Q: What does ML-r²SCAN and r²SCAN+rVV10 give for Sb3O4F in P21/c?
A: The ε(0) is 13.

Q: What does ML-r2SCAN give for Fe0.38La0.22Sb0.3Se0.1 glass (remark: a learned potential made the glass)?
A: The static relative permittivity is 22.